Properties predicted by machine learning:

We ran ML-HSE06 with spin–orbit coupling on the In₀.₅₆₂₅Al₀.₁₈₇₅Ga₀.₂₅P/In₀.₅Al₀.₅As₀.₆₂₅Sb₀.₃₇₅ interface, (110) orientation, at the in-plane lattice constant of GaAs (remark: this method failed a lab check) and found that its band offset VBM(In₀.₅₆₂₅Al₀.₁₈₇₅Ga₀.₂₅P) − VBM(In₀.₅Al₀.₅As₀.₆₂₅Sb₀.₃₇₅) is -1.09 eV.